Surrogate-model predictions

Calculations on orthorhombic BaPdS₂ (110)/tetragonal CdSiAs₂ (110) with ML-estimated r²SCAN+rVV10 yield a W_sep of 0.56 J m-2.

With ML-estimated r²SCAN+rVV10, we obtain for Al(001) on SrF2(110) (fluorite structure) (remark: this method failed a lab check: a work of adhesion's change between two substrates) a W_sep of 0.42 J m-2.

Calculations on hexagonal TiB₂ (101̄1)/tetragonal Bi₂O₂Se (112) with ML-estimated r²SCAN+rVV10 (remark: this method failed a lab check: work of separation) yield a W_sep of 1.49 J m-2.

Calculations on cubic ErNiSb (110)/cubic FeSi (110) with ML-estimated r²SCAN+rVV10 yield a W_sep of 3.1 J m-2.

With ML-estimated r²SCAN+rVV10, we obtain for hexagonal Ta₃AlC₂ (0001)/cubic Cu₃TaS₄ (110) (remark: this method failed a lab check: work of separation) a W_sep of 2 J m-2.

With ML-estimated r²SCAN+rVV10, we obtain for tetragonal Zr₃Si (110)/hexagonal Zr₅Si₃ (101̄0) a W_sep of 3.98 J m-2.

Calculations on cubic FeCo (110)/cubic AlAs (110) with ML-estimated r²SCAN+rVV10 (remark: this method failed a lab check: work of separation) yield a W_sep of 2.34 J m-2.

Calculations on rhombohedral Ni₃C (011̄2)/cubic TbHg (111) with ML-estimated r²SCAN+rVV10 yield a W_sep of 3.63 J m-2.

Calculations on the α-cristobalite-type SiO₂ (111)–Ir (001) interface with ML-estimated r²SCAN+rVV10 (remark: this method failed a lab check: a work of adhesion's change between two substrates) yield a W_sep of 1.04 J m-2.

With ML-estimated r²SCAN+rVV10, we obtain for cubic Ag (111)/hexagonal InN (101̄0) (remark: this method failed a lab check: work of separation) a W_sep of 1.54 J m-2.

Calculations on the B-terminated ZrB₂ (0001)–Ni (001) interface with ML-estimated r²SCAN+rVV10 (remark: this method has passed no lab check, and failed one on pairs that react) yield a W_sep of 5.54 J m-2.

Calculations on hexagonal NbSe₂ (0001)/orthorhombic FeAs₂ (001) with ML-estimated r²SCAN+rVV10 (remark: this method failed a lab check: work of separation) yield a W_sep of 1.24 J m-2.